{"formula": "Ni7Ge", "sg": "Fm-3m, cubic", "case": "(111) surface", "xc": "ML-r2SCAN meta-GGA", "H adsorption energy (r2SCAN) [eV]": -0.8}
{"formula": "PbTi5Hf8", "sg": "C2/m", "case": "(001) surface", "xc": "ML-r2SCAN meta-GGA", "Cl adsorption energy (r2SCAN) [eV]": -3.0}